Surrogate-model predictions

With surrogate r2SCAN+rVV10, we obtain for Ta(110) (Im-3m) grown on ZrTe3(001) (P21/m) a work of separation of 2.11 J/m².

With surrogate r2SCAN+rVV10, we obtain for PdAs2(100) (Pa-3) grown on HoTe(100) (Fm-3m) a work of separation of 1.56 J/m².

With surrogate r2SCAN+rVV10, we obtain for Tc(10-10) (P63/mmc) grown on TiN(100) (Fm-3m) a work of separation of 2.74 J/m².

With surrogate r2SCAN+rVV10, we obtain for Sn(101) (I41/amd) grown on CdZnTe2(100) (P-4m2) [zincblende (110)] (remark: this method failed a lab check: work of separation) a work of separation of 0.55 J/m².

Calculations on Ru(10-11) (P63/mmc) grown on MoP2(021) (Cmc21) with surrogate r2SCAN+rVV10 yield a work of separation of 4.08 J/m².

Calculations on Pd(100) (Fm-3m) grown on RbHoS2(10-14) (R-3m) with surrogate r2SCAN+rVV10 (remark: this method failed a lab check: work of separation) yield a work of separation of 1.53 J/m².

With surrogate r2SCAN+rVV10, we obtain for ScPd3(111) (Pm-3m) grown on LaGaO3(110) (Pnma) (remark: this method failed a lab check: work of separation) a work of separation of 1.71 J/m².

Calculations on P63/mmc Pt2Si3(0001) on Im-3m Fe(111) with surrogate r2SCAN+rVV10 yield a work of separation of 4.75 J/m².

Calculations on Sn(100) (I41/amd) grown on Ge(110) (Fd-3m) with surrogate r2SCAN+rVV10 (remark: this method failed a lab check: work of separation) yield a work of separation of 1.33 J/m².

Calculations on ZrSi(010) (Cmcm) grown on NdOCl(001) (P4/nmm) with surrogate r2SCAN+rVV10 (remark: this method failed a lab check: work of separation) yield a work of separation of 0.28 J/m².

With surrogate r2SCAN+rVV10, we obtain for Pnma Ir3Si4(100) on Pm-3n Nb3Sn(100) a work of separation of 3.71 J/m².

With surrogate r2SCAN+rVV10, we obtain for TbMg(100) (Pm-3m) grown on LuRh2(111) (Fd-3m) a work of separation of 3.57 J/m².

Calculations on Hf(0001) on a ScPO4(100) substrate with surrogate r2SCAN+rVV10 (remark: this method failed a lab check: a work of adhesion's change between two substrates) yield a work of separation of 1.32 J/m².

Calculations on CsPbCl3(100) (Pm-3m) grown on AlInN2(100) (Pmc21) [wurtzite (11-20)] with surrogate r2SCAN+rVV10 yield a work of separation of 1.26 J/m².

Calculations on Ru(0001) on a TiAl-terminated Ti3AlC(111) substrate with surrogate r2SCAN+rVV10 (remark: this method has passed no lab check, and failed one on pairs that react) yield a work of separation of 5.37 J/m².

With surrogate r2SCAN+rVV10, we obtain for V(110) on an YTaO4(−111) substrate (remark: this method failed a lab check: a work of adhesion's change between two substrates) a work of separation of 2.17 J/m².